About these data: all values are estimated by a machine-learned model of the named method and are neither calculated nor measured. Some random noise has been added.

Using surrogate HSE06, we find that the binding energy (neutral pair from neutral constituents, energy cost of separating the pair) for P on Si's site next to S on N's site in beta-Si3N4 (P63/m) is 1.93 eV.
The neutral binding energy (referenced to the two isolated neutral defects, positive if pairing is favoured) that surrogate HSE06 assigns to a complex of a single titanium adatom and an adsorbed titanium atom at nearest-neighbour separation in single-layer MoTe2 is 2.3 eV.
The binding energy (positive if they attract) (between neutral defects) for vanadium on Ga's site next to interstitial Zn in CuAu-I ordered InGaAs2 (P-4m2, an ordered alloy), according to surrogate HSE06, is about 0.7 eV.
The association energy (positive = bound) for neutral pair from neutral constituents that surrogate HSE06 assigns to a missing sulfur atom neighboring zinc-site manganese (v_S–Mn_Zn) in zinc blende ZnS is 1.2 eV.
The surrogate HSE06 prediction for the association energy for neutral pair from neutral constituents (positive = bound) of Te(O)–Al(i) in alpha-Al2O3 (R-3c, no. 167) is about -0.2 eV.
The surrogate HSE06 number for the pair binding energy (neutral pair from neutral constituents, positive = bound) of Cl on Se's site next to interstitial H in zinc-blende ZnSe (F-43m) is 1.47 eV.
For scandium substituting for Mo with a vacant Mo site as its nearest neighbour in single-layer MoS2 (remark: all defects neutral), the surrogate HSE06 binding energy is about 0.4 eV.
The surrogate HSE06 result for the complex binding energy for neutral pair from neutral constituents (positive = bound) of Co on Zn's site next to P on S's site in zinc-blende ZnS (F-43m) is about 3.3 eV.
The binding energy of the complex (neutral pair from neutral constituents, energy cost of separating the pair) that surrogate HSE06 assigns to the complex formed by carbon incorporated on the oxygen sublattice and hydrogen at an interstitial site in hafnia (Pca21) is about 3.56 eV.
When the complex formed by an interstitial Fe atom and an interstitial Ru atom in zinc-blende GaSb (F-43m, #216) is treated with surrogate HSE06, the binding energy (positive if they attract) (between neutral defects) is 2.1 eV.
Going by surrogate HSE06, the E_bind (isolated defects minus complex) for neutral defects for a Sb_O-Au_Zr pair in ZrSiO4 (I41/amd, #141) should be 6.00 eV.
For reference, the surrogate HSE06 association energy for neutral pair from neutral constituents (positive = bound) for Ge on Ga's site next to Ta on Ga's site in wurtzite GaN (P63mc) is 0.44 eV.
When Co on C's site next to interstitial Li in C (Fd-3m) is treated with surrogate HSE06, the binding energy (positive if they attract) (between neutral defects) is 3.6 eV.
Question: For the Zr_i-Cu_i complex in sinoite (disilicon dinitride oxide), what is the pair binding energy for neutral defects (energy released on pairing) in surrogate HSE06? Answer: about 1.0 eV.
This section concerns P on O's site next to interstitial Pd in HfO2 (Pca21), whose complex binding energy for neutral pair from neutral constituents (positive if bound) in surrogate HSE06 is 4.53 eV.
Here the binding energy of the complex for neutral defects (energy released on pairing) for H in an interstitial position adjacent to Sb on the O site in rutile SnO₂ (P4₂/mnm) is given by surrogate HSE06 as about 0.6 eV.
